Source of all values: a machine-learned model estimating the named method's output, not calculations or measurements. Some random noise has been added.

Modelling Rh(001) in contact with TiO2(110) (rutile structure) across an interface containing 0.18 ML of Zr (remark: this method failed a lab check: a work of adhesion's change between two substrates) with ML-r2SCAN+rVV10, one finds that the work of separation (relaxed, with the impurity staying on whichever surface gives the lower energy) is 2.0 J/m2.
ML-r2SCAN puts the separation energy per unit area (after relaxation, impurity kept on the side that minimizes the energy) for the Sn(100)-on-ε-TaN-type TaN(10-11) interface carrying C impurities at 8.1e14 cm⁻² (remark: not checked against measurements) at about 0.2 J/m².
Method: ML-r2SCAN; property: work of separation after relaxation; structure: Sn(100) deposited over 1.25 ML of Zr on β-silicon nitride-type Si3N4(0001) (remark: not checked against measurements); value: 2.6 J/m2.
The relaxed separation work (lower of the values for leaving the impurity on the film or on the substrate) that ML-r2SCAN assigns to an interface holding a sheet density of 1.1e15 C atoms per cm² between Ir(001) and VN(110) (rock salt structure) (remark: not checked against measurements) is about 2.4 J/m2.
[ML-r2SCAN+rVV10] The relaxed separation work (lower of the values for leaving the impurity on the film or on the substrate) for a layer of In(101) on a substrate of Sr-ended cubic perovskite-type SrMoO3(001) with H at an areal density of 8.9 nm^-2 sandwiched between them (remark: this method has passed no lab check, and failed one on pairs that react) is 0.56 J/m².
For Pd(111) bonded to PtCoO2(11-20) (delafossite structure) with an amount of F equivalent to 0.61 ML in between (remark: this method has passed no lab check, and failed one on pairs that react), ML-r2SCAN+rVV10 gives the work of separation after relaxation as about 2.5 J/m2.
With the ML-r2SCAN+rVV10 functional, the relaxed adhesion energy (work per area to split the interface, minimized over which surface keeps the impurity) for a film of Ta(110) on C54-type TiSi2(010) with 1.1e15 atoms/cm² of B at the interface (remark: this method has passed no lab check, and failed one on pairs that react) works out to 4.3 J/m2.
Applied to an interface holding 3.3 F atoms per square nanometre between Tl(0001) and ζ-Fe2N-type Mo2C(110) (remark: this method has passed no lab check, and failed one on pairs that react), ML-r2SCAN+rVV10 gives the relaxed adhesion energy (work per area to split the interface, minimized over which surface keeps the impurity) as 1.1 J/m2.
ML-r2SCAN relaxed work of separation for the TiAl(101)/MnP-type NiGe(111) junction incorporating 9.8e14 P atoms per square centimetre (remark: not checked against measurements): about 1.0 J/m².
The ML-r2SCAN+rVV10 number for the work of adhesion (energy per area to part the interface into relaxed surfaces, leaving the impurity where the energy is lower) of TiN(001) on monazite-type LaPO4(010) with 8.1 C atoms per square nanometre trapped beneath the film (remark: this method failed a lab check: a work of adhesion's change between two substrates) is 0.4 J/m2.
We consider the Mg(0001)/Hf-ended SrHfO3(101) (orthorhombic perovskite structure) interface after the addition of 9.8e14 atoms/cm² of S (remark: not checked against measurements), for which the ML-r2SCAN relaxed work of adhesion is 1.3 J/m².
If ML-r2SCAN+rVV10 is used for Cr(110) on tungsten carbide-type TaN(10-10) with 10.5 B atoms per square nanometre between them (remark: this method has passed no lab check, and failed one on pairs that react), the resulting work of adhesion (energy per area to part the interface into relaxed surfaces, leaving the impurity where the energy is lower) is 2.1 J/m2.
Within ML-r2SCAN+rVV10, the relaxed separation energy per unit area for Ta(110) deposited over C at an areal density of 4.2 nm^-2 on MoSi-ended Mo3Si(001) (A15 structure) (remark: this method has passed no lab check, and failed one on pairs that react) comes to 4.2 J/m2.
For a system consisting of Sn(100) on B-ended aluminium diboride-type ScB2(11-21) with an amount of N equivalent to 1/4 ML trapped beneath the film (remark: this method has passed no lab check, and failed one on pairs that react), the ML-r2SCAN+rVV10 relaxed separation work (lower of the values for leaving the impurity on the film or on the substrate) is 1.8 J/m².
The short answer is that the ML-r2SCAN+rVV10 work of separation after relaxation for Pb(111) on AlF3(01-12) (rhombohedral trifluoride structure) with P impurities at 1.0e15 cm⁻² trapped beneath the film (remark: this method failed a lab check: a work of adhesion's change between two substrates) is about 0.3 J/m2.
With the ML-r2SCAN+rVV10 functional, the relaxed interfacial work of separation for a film of TiN(001) on HfSi(111) (FeB structure) with F at a coverage of 1/3 ML at the interface (remark: this method has passed no lab check, and failed one on pairs that react) works out to 1.1 J/m².
